According to ML-r2SCAN+U, YCu3Mn4O12 [R-3m] has an estimated band gap Eg of 0.0 eV.
According to ML-r2SCAN, Cu2Sc12Mg6SiGe4 [Amm2, No. 38] has a ħω_p of 1.9 eV.
At the ML-HSE06, on the structure from r2SCAN+rVV10 level, Er2S3 [Pnma] shows an optical dielectric constant ε∞ calculated with HSE06 of 6.9.
At the ML-r2SCAN+rVV10 level, amorphous tin tantalum hafnium zinc oxide (Ta/(Sn+Ta+Hf+Zn) = 0.21, Hf/(Sn+Ta+Hf+Zn) = 0.16, Zn/(Sn+Ta+Hf+Zn) = 0.15) (remark: a learned potential made the glass) shows a tensile modulus of 121 GPa.
At the ML-r2SCAN level, potassium tungsten sulfide (K2WS4) [R-3, No. 148] shows a static dielectric constant ε0 of 7.
At the ML-r2SCAN+rVV10 level, Ca4(O2)F6 [Cmmm] shows an estimated band gap Eg of 4.0 eV.
According to ML-r2SCAN, sodium barium bromide (NaBaBr3) [Pnma, No. 62] has a clamped-ion dielectric permittivity ε(∞) of 3.1.
At the ML-r2SCAN level, a (001) slab of lithium yttrium selenide (LiYSe) [P4/nmm, No. 129] shows a r²SCAN adsorption energy of F of -2.9 eV.
According to ML-r2SCAN, rhodium copper boride (Rh3CuB2) [Ibam, No. 72] has an enthalpy of formation of -0.3 eV atom⁻¹.
At the ML-r2SCAN+rVV10 level, amorphous indium tellurium oxide (Te/(In+Te) = 0.28) (remark: a learned potential made the glass) shows a formation energy of -1.7 eV atom⁻¹.
According to ML-HSE06, CuZnAl4SbTe6 [Pmm2, No. 25] has an estimated band gap Eg of 1.5 eV.
According to ML-r2SCAN+rVV10, francium potassium protactinium selenide (Fr3K9Pa4Se16) [C2/c, No. 15] has an estimated band gap Eg of 1.5 eV.
At the ML-r2SCAN+rVV10 level, amorphous Ge22Al14Te36Se28 (remark: a learned potential made the glass) shows a gravimetric density of 4.8 g/cm^3.
At the ML-r2SCAN level, Y3CoAsS7 [P63] shows a hole effective mass of 2.9 m0.
According to ML-r2SCAN+rVV10, cesium calcium tantalum chloride (Cs2CaTa6Cl18) [R-3, No. 148] has an average electron effective mass of 17 m0.
According to ML-r2SCAN, VCsOCl4(11-1) surface [C2, No. 5] (from the bulk band edges) has an ionization energy of 7.5 eV.
According to ML-r2SCAN, intermetallic Be3Al2Zn3Ag21 [P-1, No. 2] has a rigidity modulus of 29 GPa.
According to ML-r2SCAN, the 3C-SiC(110)/Ta interface has an interfacial energy σ of 1.5 J m⁻².
At the ML-r2SCAN+rVV10 level, amorphous Nb66Ti18Ta16 oxide (remark: a learned potential made the glass) shows a tensile modulus of 77 GPa.
According to ML-r2SCAN+rVV10, a Rh(111)/IrO2(101) (rutile structure) stack (remark: this method failed a lab check) has a separation work of 2.9 J m⁻².
According to ML-r2SCAN+rVV10, Tl2Te5O13 [P-3, No. 147] has an incompressibility of 48 GPa.
According to ML-r2SCAN with HSE06's shift, amorphous Te-Ge-S-Sb (21 at.% Ge, 17 at.% S and 13 at.% Sb, balance Te) (remark: a learned potential made the glass; this method failed a lab check) has an estimated optical band gap (Tauc) of 0.7 eV.
According to ML-r2SCAN, intermetallic VCo3Ni4Mo16 [R-3m, No. 166] has a rigidity modulus of 112 GPa.
At the ML-DD-RSH-CAM level, v(La) in Al2La2GeS8 [Cmc21, No. 36] (remark: further charges may be stable) shows an ε(0/-1) − Ev of 1.2 eV.
At the ML-r2SCAN+rVV10 level, a (010) slab of bismuth vanadium oxide (BiVO4) [P21/m, No. 11] (from the bulk band edges) shows an ionization energy of 7.5 eV.
According to ML-r2SCAN, Bi4B6O15 [P4/mmm] (remark: without LO-TO splitting) has a maximum zone-center phonon frequency (no LO-TO splitting) of 1389 cm-1.
According to ML-r2SCAN, BaCuSF [P4/nmm] has an ion-clamped dielectric constant (r²SCAN) of 5.1.
According to ML-r2SCAN, intermetallic TbNiGa4 [Pbam, No. 55] has an enthalpy of formation of -0.6 eV atom⁻¹.
According to ML-r2SCAN, v(N)^0 in hafnium titanium nitride (HfTi2N4) [Cmcm, No. 63] (nitrogen-rich environment) has a defect formation energy of 0.9 eV.
At the ML-r2SCAN+rVV10 level, Au(111) on Mg-ended KMgF3(001) (cubic perovskite structure) (remark: this method failed a lab check) shows a separation work of 0.5 J m⁻².
At the ML-RPBE level, a (01-13) slab of chromium cobalt germanide (Cr3Co4Ge2) [P-3m1, No. 164] shows a work function φ of 4.4 eV.
At the ML-r2SCAN+rVV10 level, cesium lithium antimonide (CsLi2Sb) [Fm-3m, No. 225] shows a static dielectric constant ε0 of 13.